Output of a DFT surrogate (not simulated directly):

ML-r2SCAN with HSE06 band edges run on Ca₄SiP₄ [#137], Si-on-P antisite, Δμ at the growth limit of lowest defect ΔHf (remark: further charges may be stable) finished: formation energy with Fermi level in mid gap = 1.4 eV
ML-r2SCAN with HSE06 band edges run on AgGeSiP₃ [#8], P-on-Ge antisite, Δμ at the growth limit of lowest defect ΔHf (remark: further charges may be stable) finished: formation energy with Fermi level in mid gap = 1.1 eV
an ML model of the study of a defect (r2SCAN, against HSE06's band edges) run on Ca₂Ge₇O₁₆ [#117], Na in an interstitial position (remark: further charges may be stable) finished: defect's formation energy in mid-gap, under the growth that favours it = -0.7 eV
an ML model of the study of a defect (r2SCAN, against HSE06's band edges) run on Cu₂BaGeS₄ [#31], S vacancy (remark: further charges may be stable) finished: defect's formation energy in mid-gap, under the growth that favours it = 1.2 eV
an ML model of the study of a defect (r2SCAN, against HSE06's band edges) run on C₁₈H₁₈N₂O [#2], Cl in an interstitial position (remark: further charges may be stable) finished: defect's formation energy in mid-gap, under the growth that favours it = 2.3 eV
ML-r2SCAN with HSE06 band edges run on MgZnO2 [R-3m], Mg vacancy, in the growth that favours it most (remark: further charges may be stable) finished: formation energy with Fermi level in mid gap = 1.2 eV
an ML model of the study of a defect (r2SCAN+rVV10, against HSE06's band edges) run on Ge4TeSe3 [Pmn21], F on Se's site (remark: further charges may be stable) finished: defect's formation energy in mid-gap, under the growth that favours it = 1.2 eV
ML-r2SCAN+rVV10 with HSE06 band edges run on AuPS₄ [#2], native Au interstitial, Δμ at the growth limit of lowest defect ΔHf (remark: further charges may be stable) finished: formation energy with Fermi level in mid gap = 1.0 eV
ML-r2SCAN with HSE06 band edges run on Ca₃HfZr₂N₆ [#12], H in an interstitial position, Δμ at the growth limit of lowest defect ΔHf (remark: further charges may be stable) finished: formation energy with Fermi level in mid gap = 0.6 eV
an ML model of the study of a defect (r2SCAN, against HSE06's band edges) run on Ba₁₀As₂Se₇ [#14], Sr on the Ba site (remark: further charges may be stable) finished: defect's formation energy in mid-gap, under the growth that favours it = 0.1 eV
an ML model of the study of a defect (r2SCAN, against HSE06's band edges, with one trapped carrier's self-interaction removed) run on POCl₃ [#62], H in an interstitial position (remark: further charges may be stable) finished: defect's formation energy in mid-gap, under the growth that favours it = 1.8 eV
ML-r2SCAN with HSE06 band edges run on KCa₄(BO₃)₃ [#40], N on the O site, Δμ at the growth limit of lowest defect ΔHf (remark: further charges may be stable) finished: formation energy with Fermi level in mid gap = 1.4 eV
ML-r2SCAN+rVV10 with HSE06 band edges run on Ga4SbAs3 [P-43m], N on Sb's site, in the growth that favours it most (remark: further charges may be stable) finished: formation energy with Fermi level in mid gap = 1.4 eV
ML-r2SCAN with HSE06 band edges run on BiTaO4 [Pnna], Mo on Ta's site, in the growth that favours it most (remark: further charges may be stable) finished: formation energy with Fermi level in mid gap = -0.3 eV
ML-r2SCAN with HSE06 band edges run on Ca₃SiO [#74], Zr on the Ca site, Δμ at the growth limit of lowest defect ΔHf (remark: further charges may be stable) finished: formation energy with Fermi level in mid gap = 1.3 eV
an ML model of the study of a defect (r2SCAN, against HSE06's band edges) run on BaO (barium oxide) [#225], H in an interstitial position (remark: further charges may be stable) finished: defect's formation energy in mid-gap, under the growth that favours it = 0.4 eV
ML-r2SCAN+rVV10 with HSE06 band edges run on Ge₂TeO [#6], native Te interstitial, Δμ at the growth limit of lowest defect ΔHf (remark: further charges may be stable) finished: formation energy with Fermi level in mid gap = 1.7 eV
an ML model of the study of a defect (r2SCAN+rVV10, against HSE06's band edges) run on Bi₂GeS₄ [#166], Na in an interstitial position (remark: further charges may be stable) finished: defect's formation energy in mid-gap, under the growth that favours it = 0.3 eV
an ML model of the study of a defect (r2SCAN, against HSE06's band edges) run on ZnBeTe2 [I-42d], P on Te's site (remark: further charges may be stable) finished: defect's formation energy in mid-gap, under the growth that favours it = 0.0 eV
ML-r2SCAN with HSE06 band edges run on NaPO₂F₂ [#2], H in an interstitial position, Δμ at the growth limit of lowest defect ΔHf (remark: further charges may be stable) finished: formation energy with Fermi level in mid gap = 1.7 eV
ML-r2SCAN with HSE06 band edges run on MgZnSeS [P3m1], interstitial H, in the growth that favours it most (remark: further charges may be stable) finished: formation energy with Fermi level in mid gap = 1.8 eV
ML-r2SCAN with HSE06 band edges run on Be₂Sn₂AsP₃ [#5], Cl on the P site, Δμ at the growth limit of lowest defect ΔHf (remark: further charges may be stable) finished: formation energy with Fermi level in mid gap = 1.7 eV
an ML model of the study of a defect (r2SCAN+rVV10, against HSE06's band edges) run on CdMgS₂ [#122], Li on the Mg site (remark: further charges may be stable) finished: defect's formation energy in mid-gap, under the growth that favours it = 0.4 eV
an ML model of the study of a defect (r2SCAN+rVV10, against HSE06's band edges) run on Sn(CO₃)₂ (tin(IV) carbonate) [#148], H in an interstitial position (remark: further charges may be stable) finished: defect's formation energy in mid-gap, under the growth that favours it = 0.4 eV